Estimated by a model fitted to DFT

At the surrogate HSE06 level, the Sr_Mo-Cr_i complex in 2H-MoS2 [P63/mmc] (remark: shallow levels aren't counted) shows a transition level below conduction band (+1/0) of 1.38 eV. According to estimated HSE06, the nearest-neighbour configuration of the C interstitial and Cl occupying one Si site in 4H-SiC [P63mc] (remark: shallow levels aren't counted) has a transition level above valence band (+2/+1) of 0.17 eV. At the estimated HSE06 level, a N_Ge substitution paired with interstitial Li in diamond-cubic Ge shows a neutral binding energy of 1.35 eV. According to surrogate HSE06, a nearest-neighbor pair of a Cl interstitial and substitutional I on the N sublattice in wurtzite AlN (remark: shallow levels aren't counted) has a position of the +1/-1 level above the VBM of 4.89 eV. At the estimated HSE06 level, a complex of Al replacing a Hf atom and Cu in place of one Hf atom in monoclinic HfO2 [P21/c] (remark: shallow levels aren't counted) shows a thermodynamic charge transition level (+1/0) from the valence band of 0.45 eV. At the ML-HSE06 level, substitutional P on the Si site and the H interstitial on neighbouring sites in diamond cubic Si (remark: shallow levels aren't counted) shows a thermodynamic +2/0 level above the valence band of 0.08 eV. At the ML-estimated HSE06 level, the Ti_Ga substitutional defect and Ba on the Ga sublattice side by side in β-Ga2O3 shows a stabilization energy of the pair in Ba_Ga(-1) + Ti_Ga(+1) → Ba_Ga–Ti_Ga(0) of 0.72 eV. According to ML-r2SCAN, diffusing Re interstitials with charge 0 in ZrO2 (monoclinic) has a migration energy of 2.79 eV. According to ML-predicted HSE06 hybrid DFT, vanadium at an interstitial site adjacent to Na at an interstitial site in wurtzite gallium(III) nitride [No. 186] (remark: shallow levels aren't counted) has a transition level above valence band (+3/+2) of 1.62 eV. At the surrogate HSE06 level, a nickel interstitial beside nitrogen replacing a carbon atom in cubic diamond (C) shows a neutral-state association energy of 2.05 eV. According to ML-HSE06, a gallium atom occupying an oxygen site paired with antimony substituting for germanium in rutile GeO2 [P42/mnm] has a complex binding energy for total charge 0 of 0.81 eV. According to ML-HSE06, Cd on Si's site next to N on O's site in alpha-quartz SiO2 [P3221] has a binding energy of the -3 complex of -1.92 eV.